Formula	Symmetry	System	Method	O adsorption energy (HSE06+D4) [eV]
CaYPTe	R3m	(11-20) surface	an ML model of the study of adsorption in HSE06+D4 (starting from r2SCAN+rVV10's structures)	-0.60